interface of InGaP (31.25% In) with In0.3125Al0.3125Ga0.375P (substrate: In0.375Ga0.625P(001)) | ML-HSE06+SOC (remark: this method failed a lab check) | conduction band offset of In0.3125Al0.3125Ga0.375P with respect to In0.3125Ga0.6875P: -0.10 eV